Estimates from a network trained on simulations for known or invented materials (not first-principles results).

Within ML-DFT-r2SCAN, orthorhombic W3Mn2B4 in Imm2, orthorhombic is found to have an intrinsic resistivity at 300 K of 38.4 μΩ·cm.
the I-42m Cu2ZnGeSe4(001)/I4/mmm CaO2(001) interface was studied in ML-r2SCAN+rVV10 with HSE06 band edges, where its valence band offset ΔEv (positive if lower in CaO2) equals 1.97 eV.
orthorhombic RaCl2 in Pnma, orthorhombic was studied in ML-DFT-r2SCAN (remark: without LO-TO splitting), where its highest-frequency Γ mode without LO–TO splitting equals 195 cm^-1.
amorphous Si0.6Zr0.4O1.71N0.19 on SiGe was studied in ML-r2SCAN with hybrid band edges (remark: a learned potential made the glass; this method failed a lab check), where its conduction band offset ΔEc (positive if lower in SiGe) equals 2.25 eV.
Within ML-DFT-r2SCAN, tetragonal Ba7Na3Mg3Ni4 in P4/mmm, tetragonal is found to have an estimated energy band gap of 0.00 eV.
Within ML-r2SCAN+rVV10, amorphous Bi–Si–Sb–S (19 at.% Bi, 22 at.% Si, 22 at.% Sb and 37 at.% S) (remark: a learned potential made the glass) is found to have an energy of formation from the elements of -0.30 eV per atom.
Within ML-r2SCAN+rVV10, the (101) face of tetragonal BaSiAs2 in I-42d, tetragonal is found to have an ionisation energy of 3.17 eV.
cubic NbPr in Fm-3m, cubic was studied in ML-r2SCAN, quasi-harmonic to first order, where its direction-averaged linear expansion coefficient αL(300 K) computed with the r2SCAN functional equals 8.8 ppm/°C.
an amorphous Sc0.7Ca0.3O1.35/4H-SiC stack was studied in ML-r2SCAN with hybrid band edges (remark: a learned potential made the glass; this method failed a lab check), where its conduction band offset ΔEc (positive if lower in 4H-SiC) equals 0.37 eV.
Within ML-r2SCAN+rVV10, triclinic ZrC6H2O4N2·2H2O in P-1, triclinic is found to have a modulus of rigidity of 14.8 GPa.
Within ML-DFT-r2SCAN, the Rh–Si exchange defect in orthorhombic BaRhSi2 in Cmcm, orthorhombic (charge: 0) is found to have a close anti-site pair energy of 0.90 eV.
tetragonal La2Ni2O5 in P42/m, tetragonal was studied in ML-r2SCAN+U (remark: without LO-TO splitting), where its highest-frequency Γ mode without LO–TO splitting equals 596 cm^-1.
Within an ML model of the study of a defect (r2SCAN, against HSE06's band edges), a silicon antisite on the sulfur site (SiS) in tetragonal Ga2SiS in I-42d, tetragonal (remark: further charges may be stable) is found to have a formation energy of the defect with the Fermi level at mid-gap, under growth conditions that favour it of 0.92 eV.
A single phosphorus impurity atom in hexagonal Co in P63/mmc, hexagonal was studied in ML-DFT-r2SCAN, where its solution energy relative to the elemental solute equals -0.67 eV.
rhombohedral BaHgO2 in R-3m, rhombohedral (absolute temperature 300 K) was studied in ML-DFT-r2SCAN, where its monoisotopic lattice thermal conductivity equals 7.1 W/m·K.
Within ML-DFT-r2SCAN, monoclinic Mg2In5 in C2/c, monoclinic is found to have a modulus of rigidity of 10.1 GPa.